Estimates, from a fitted model

For each compound: ML-estimated band gap [eV]; ML-estimated Young modulus [GPa]
La₁.₈Nd₀.₂CoTiO₆: 1.6 190
Rb2Y4Ti2O11: 3.8 150
SrLu₂Te₄ (Pnma): 1.5 56
Sn3AsF3O4: 3.4 40
Sr2MgWS6 (P21/c): 1.7 75
TlSb₀.₈Y₀.₂Te₂.₀₄: 0.36 48
BaNb₂O₁₁P₁.₉₂Te₀.₀₈ (R-3m): 3.4 110
Cs₃Au₀.₉Sb₁.₁Br₉: 1.6 15
MgAs: 1.1 76
Sr₂Li₃TlS₅: 2.3 58
Sr₂SiO₃F₂: 7.0 100
ordered AgTe₀.₅Se₁.₅: 1.2 28
Rb₀.₇₅Cs₀.₂₅TaO₃ (C2/m): 3.8 120
Cd₄N₂F₃: 2.4 100
La3GaSb2Se3S6: 1.6 61
CdNdCuS₃ (Pnma): 2.1 75
KCu₂O₂ (Pnma): 2.1 52
GeCu7Te5I: 0.9 55
Ba₂BrF₃: 7.6 57
TbH₃Cl₃N: 5.5 32
CuIn0.72Ga0.28S2: 1.7 75
V0.7Ag2P0.3I3O11: 2.5 40
CrSBr₀.₉₆I₀.₀₄ (Pmmn): 1.5 41
ZnAg2GeS4: 2.5 56
cobalt phosphoselenide (CoPSe): 0.43 260
Pr₀.₁₂Nd₀.₈₈FeO₃ (Pnma): 2.1 210
Cr₀.₂Ir₀.₈Lu₂Se₄: 0.9 79
K₀.₁Rb₁.₉Cd₃Bi₁₆O₂₈: 2.7 63
RbFeI3 (C2/m): 2.4 17
Tl₂Zn(SnS₃)₂: 2.1 34
AlZn5.2Sn0.8O8: 3.3 140
Fe₂SeCl: 2.0 50